Figure 3. Structure of chlorine(V) fluoride (ClF5), whose ML-estimated longitudinal wave velocity is 2745 m/s.